compound & space group & case & method & remark & result \\
\hline
copper mercury aluminum telluride (CuHg$_2$AlTe$_4$) & Pmn2$_1$ & - & ML-r²SCAN and r²SCAN+rVV10 & - & static dielectric constant 15.2 \\
Nb$_3$Se$_4$–Si(111) interface & - & - & ML-r²SCAN with HSE06 band edges & this method failed a lab check & Schottky barrier to the conduction band 0.38 eV \\
(110)-oriented TlPO$_3$ surface & P-42$_1$c & from the bulk band edges & ML-HSE06 & - & ionization energy 6.99 eV \\
interface of Cd$_{0.8125}$Zn$_{0.1875}$Se with Cd$_{0.625}$Mg$_{0.375}$S$_{0.0625}$Se$_{0.9375}$ on InP(001) & - & - & ML-HSE06+SOC & this method failed a lab check & CBO (Cd$_{0.625}$Mg$_{0.375}$S$_{0.0625}$Se$_{0.9375}$ − Zn$_{0.1875}$Cd$_{0.8125}$Se) 0.32 eV \\
Re$_3$Lu gate on a-Al$_2$O$_3$, with 7 O/nm² at the interface & - & - & ML-r2SCAN & a learned potential made the glass & work of separation W$_{sep}$ without relaxation 2.98 J/m² \\
Mo(110) on LiF(110) (rock salt structure) & - & - & ML-r²SCAN+rVV10 with HSE06 band edges & - & Schottky barrier to the conduction band 5.43 eV \\
B2Mo3O12 & Pbcn & B and Mo on each other's sites, charge: 0 & ML-r2SCAN & - & energy required to interchange two atoms on nearby lattice sites 3.38 eV \\
calcium indium gallium oxide (CaInGaO$_4$) & Pbcn & - & ML-r²SCAN+rVV10 & - & bulk modulus B$_0$ 141 GPa \\
β-W & - & isolated Sn solute atom & ML-r2SCAN & - & heat of solution with respect to the pure elemental solute 1.64 eV \\
K2TcI6 & P21/c & (010) surface & ML-r²SCAN+rVV10 & - & specific surface energy 0.19 J/m² \\
a-Si$_{0.55}$La$_{0.45}$O$_{1.78}$ & - & - & ML-r²SCAN+rVV10 & a learned potential made the glass & E-modulus 75 GPa \\
PrDy$_2$AgSnPd$_3$ & C2/m & - & ML-r2SCAN & - & bulk modulus B$_0$ 93 GPa \\
film of orthorhombic Ba$_2$ZnAs$_2$(110) on rhombohedral RbErS$_2$(10-14) & - & - & ML-r²SCAN+rVV10 with HSE06 band edges & 4f levels left out & VBO (Ba$_2$ZnAs$_2$ − RbErS$_2$) 2.29 eV \\
Sr$_6$Pd$_5$Se$_5$S$_{10}$ & C2 & vacancy on the sulfur sublattice & ML-DD-RSH-CAM & further charges may be stable & E(+1/0) - E$_{VBM}$ 0.56 eV \\
NaBMo$_2$O$_8$ & C2/c & - & ML-r2SCAN & - & predicted VBM–CBM gap 3.76 eV \\
Ag3Ni5 & Cmmm & - & ML-r2SCAN & - & E$_f$ 0.22 eV atom⁻¹ \\
amorphous Si74Al26 oxynitride with 35% N & - & - & ML-r²SCAN+rVV10 & a learned potential made the glass & ρ 2.75 g/cm³ \\
monolayer WS$_2$ supported on Ta(110) & - & - & ML-r²SCAN+rVV10 with HSE06 band edges & this method failed a lab check & Schottky barrier to the conduction band 0.84 eV \\
Mn3Cu5 & Cmmm & - & ML-HSE06 & - & predicted VBM–CBM gap 0.00 eV \\
Fe$_3$Ge–Ga$_2$AsP(110) interface & - & - & ML-r²SCAN with HSE06 band edges & this method failed a lab check & Schottky barrier to the conduction band 0.93 eV \\
interface of Y$_{0.5}$La$_{0.5}$LuO$_3$ with LaGaO$_3$ on SrTiO$_3$(001) & - & - & an ML model of a dielectric-dependent hybrid+SOC & this method failed a lab check & CBO (LaGaO$_3$ − La$_{0.5}$Y$_{0.5}$LuO$_3$) -1.39 eV \\
trigonal CaSb$_2$O$_6$(10-12) with a chalcopyrite CuBS$_2$(101) overlayer & - & - & ML-r²SCAN+rVV10 & this method failed a lab check & work of interfacial separation 1.03 J/m² \\
monolayer TiS$_3$ supported on Cu(111) & - & - & ML-r²SCAN+rVV10 with HSE06 band edges & this method failed a lab check & Schottky barrier to the conduction band 0.19 eV \\